Estimates, from a fitted model

compound | ML-estimated band gap [eV]
BaDy4.5Yb1.5Si7O24: 4.02
GaBiSe3: 1.26
Mg3S0.5Te1.5: 1.75
BaAl2SiH4: 1.79
copper selenate (CuSeO4): 2.68
neodymium indium selenide NdIn3Se6: 0.99
PdSeO0.25S0.75: 0.91
zinc gallium aluminum oxide ZnGa0.14Al1.86O4: 6.24
tetragonal GdZnAsS (P4/nmm, No. 129): 1.37
Tl4Ge2Te5: 0.70
Rb0.8Li0.2SmSnSe4: 1.83
Ba2Bi2Te3O2: 0.97
Sr0.95Ba0.05B4O7: 10.27
gallium indium phosphide Ga0.46In0.54P: 1.90
Mg0.01Sr0.99Te: 3.65
copper(II) iodide (CuI2): 1.48
BaZn2As1.5P0.5: 0.38
Ag4S0.99Cr0.01N2O2: 1.95
Eu(AsS2)2: 1.66
barium niobium oxide Ba4Nb2O9: 4.50
aluminum gallium silver telluride Al0.9Ga0.1AgTe2: 2.10
Cs2AgBi0.63Sb0.37Br6: 2.15
SbOs0.54Fe0.46Se: 0.37
lutetium ytterbium vanadium oxide Lu0.9Yb0.1VO4: 3.80
cesium sodium chromium oxide CsNaCrO4: 2.72
rubidium magnesium tin sulfide Rb2MgSn3S8: 2.45
thallium dysprosium sulfide TlDyS2: 2.01
Cu2.03Si0.31Hg1.04Ge0.66S4: 1.55
P3Bi2O9: 4.32
Rb3Ta2AsTe11: 0.82
Rb6Si3Sb2As8: 1.25
neodymium titanium scandium oxide NdTiScO5: 3.57